# Surrogate-model predictions for real and hypothetical materials (not simulated directly)

TaCa2N3 [P222, #16], at 300 K
functional: ML-r2SCAN
isochoric heat capacity: 2.0 MJ/(m³ K)

Ti3Zr3As2O17 [Cmce, #64], at 300 K
functional: ML-r2SCAN
isochoric heat capacity: 2.6 MJ/(m³ K)

SSe5 [C2], at 300 K
functional: ML-r2SCAN+rVV10
isochoric heat capacity: 1.5 MJ/(m³ K)

CrCaSrF7 [Pnma, #62], at 300 K
functional: ML-r2SCAN+U
isochoric heat capacity: 2.5 MJ/(m³ K)

InTlP2S6 [P21, #4], at 300 K
functional: ML-r2SCAN
isochoric heat capacity: 1.5 MJ/(m³ K)

Bi2ErO4At [P4/mmm, #123], at 300 K
functional: ML-r2SCAN
isochoric heat capacity: 1.9 MJ/(m³ K)

Na13TaW3N13 [P-1], at 300 K
functional: ML-r2SCAN
isochoric heat capacity: 2.3 MJ/(m³ K)

Dy3NiInS7 [P63], at 300 K
functional: ML-r2SCAN
isochoric heat capacity: 1.8 MJ/(m³ K)

FeMnSrF9 [R-3, #148], at 300 K
functional: ML-r2SCAN+U
isochoric heat capacity: 2.5 MJ/(m³ K)

YAgBaTe3 [Cmcm, #63], at 300 K
functional: ML-r2SCAN+rVV10
isochoric heat capacity: 1.3 MJ/(m³ K)

Sr4Ba2Te3F6 [P21/m, #11], at 300 K
functional: ML-r2SCAN+rVV10
isochoric heat capacity: 1.6 MJ/(m³ K)

BiSb3O8 [Cmce], at 300 K
functional: ML-r2SCAN
isochoric heat capacity: 2.4 MJ/(m³ K)

La2Ba2RbKO6 [P-1, #2], at 300 K
functional: ML-r2SCAN
isochoric heat capacity: 1.9 MJ/(m³ K)

VMg2N3 [Cmc21, #36], at 300 K
functional: ML-r2SCAN
isochoric heat capacity: 2.4 MJ/(m³ K)

BiNiLaSr4Ba2As4 [P-1, #2], at 300 K
functional: ML-r2SCAN
isochoric heat capacity: 1.2 MJ/(m³ K)

Mg2VCu4P2O12 [P21], at 300 K
functional: ML-r2SCAN
isochoric heat capacity: 2.6 MJ/(m³ K)

Zn4TePo2S [I-42m, #121], at 300 K
functional: ML-r2SCAN
isochoric heat capacity: 1.4 MJ/(m³ K)

Y2SrO4 [Pnma, #62], at 300 K
functional: ML-r2SCAN
isochoric heat capacity: 2.4 MJ/(m³ K)

FeP2 [Pnnm], at 300 K
functional: ML-r2SCAN
isochoric heat capacity: 2.6 MJ/(m³ K)

Sc4ZnO7 [C2/c, #15], at 300 K
functional: ML-r2SCAN
isochoric heat capacity: 2.7 MJ/(m³ K)

InMgLuCa2Te5 [Cmmm, #65], at 300 K
functional: ML-r2SCAN+rVV10
isochoric heat capacity: 1.3 MJ/(m³ K)

TaMg2Na3O6 [C2/m, #12], at 300 K
functional: ML-r2SCAN
isochoric heat capacity: 3.0 MJ/(m³ K)

Hg10SnSrTe12 [C2/m, #12], at 300 K
functional: ML-r2SCAN+rVV10
isochoric heat capacity: 1.2 MJ/(m³ K)

V2Fe2SrO8 [I41/acd, #142], at 300 K
functional: ML-r2SCAN+U
isochoric heat capacity: 2.6 MJ/(m³ K)